ML estimates for possibly hypothetical materials (not calculations):

ML-r2SCAN meta-GGA predicts that a neutral missing N atom in orthorhombic Zn2PN3 (space group Cmc2_1, orthorhombic) (N-rich) has a formation energy E_f of 3.68 eV.

ML-r2SCAN meta-GGA predicts that a neutral Se vacancy in Sn4PoSe3 (space group Pm) (Se-rich) has a formation energy E_f of 2.12 eV.

ML-r2SCAN meta-GGA gives a neutral missing Ba atom in rhombohedral BaRh2Cu (space group R3m, rhombohedral) (Ba-rich) a formation energy E_f of 3.29 eV.

ML-r2SCAN meta-GGA predicts that a neutral missing K atom in trigonal K3LiSi3As (space group P3, trigonal) (K-rich) has a formation energy E_f of 1.41 eV.

ML-r2SCAN meta-GGA gives a neutral missing Rh atom in orthorhombic Ba3Al2Rh2 (space group Immm, orthorhombic) (Rh-rich) a formation energy E_f of 1.63 eV.

ML-r2SCAN+rVV10 predicts that a neutral missing Ba atom in hexagonal Ba2Zn2Ta2O (space group P6_3/mmc, hexagonal) (Ba-rich) has a formation energy E_f of 2.01 eV.

ML-r2SCAN+rVV10 predicts that a neutral Mg vacancy in Mg16SbS15 (space group Fmm2) (Mg-rich) has a formation energy E_f of 2.13 eV.

ML-r2SCAN meta-GGA gives a neutral missing W atom in orthorhombic W2N (space group Pbcn, orthorhombic) (W-rich) a formation energy E_f of 0.99 eV.

ML-r2SCAN+rVV10 gives a neutral F vacancy in TlScOF4 (space group C2) (F-rich) a formation energy E_f of 3.23 eV.

ML-r2SCAN meta-GGA predicts that a neutral missing Ni atom in orthorhombic Ni5Ga3 (space group Pbam, orthorhombic) (Ni-rich) has a formation energy E_f of 0.75 eV.

ML-r2SCAN+U predicts that a neutral missing O atom in cubic FrLiMoO4 (space group F-43m, cubic) (O-rich) has a formation energy E_f of 5.27 eV.

ML-r2SCAN meta-GGA gives a neutral missing O atom in tetragonal Sr2SnO4 (space group I4/mmm, tetragonal) (O-rich) a formation energy E_f of 4.62 eV.

ML-r2SCAN+rVV10 gives a neutral missing Cu atom in tetragonal Na2CuPS4 (space group I-4, tetragonal) (Cu-rich) a formation energy E_f of 0.72 eV.

ML-r2SCANh predicts that a neutral S vacancy in SeS2 (space group C2) (S-rich) has a formation energy E_f of 0.78 eV.

ML-r2SCAN meta-GGA gives a neutral Y vacancy in YCu4Sn6 (space group I-42m) (Y-rich) a formation energy E_f of 2.24 eV.

ML-r2SCAN+U gives a neutral missing O atom in tetragonal Na6CdO4 (space group P4_2/nmc, tetragonal) (O-rich) a formation energy E_f of 3.97 eV.

ML-r2SCAN+rVV10 predicts that a neutral missing Ba atom in monoclinic Ba3Zn2Sb4 (space group C2/m, monoclinic) (Ba-rich) has a formation energy E_f of 3.73 eV.

ML-r2SCAN meta-GGA predicts that a neutral missing Se atom in hexagonal RbLiSe (space group P6_3/mmc, hexagonal) (Se-rich) has a formation energy E_f of 4.94 eV.

ML-r2SCAN+rVV10 gives a neutral missing La atom in cubic La4As3P (space group P-43m, cubic) (La-rich) a formation energy E_f of 6.38 eV.

ML-HSE06 hybrid DFT gives a neutral missing O atom in tetragonal PbAcO2Cl (space group I4mm, tetragonal) (O-rich) a formation energy E_f of 4.93 eV.

ML-r2SCAN+rVV10 predicts that a neutral Se vacancy in Y2SiSe (space group Cmcm) (Se-rich) has a formation energy E_f of 4.68 eV.

ML-r2SCAN+rVV10 gives a neutral missing Sc atom in tetragonal Sc3Te2Se (space group I4/mmm, tetragonal) (Sc-rich) a formation energy E_f of 0.04 eV.

ML-r2SCAN meta-GGA predicts that a neutral missing Sc atom in hexagonal ScSi2 (space group P6_222, hexagonal) (Sc-rich) has a formation energy E_f of 3.84 eV.

ML-r2SCAN meta-GGA gives a neutral missing Rh atom in hexagonal Rh2Co5 (space group P6_3/mmc, hexagonal) (Rh-rich) a formation energy E_f of 1.56 eV.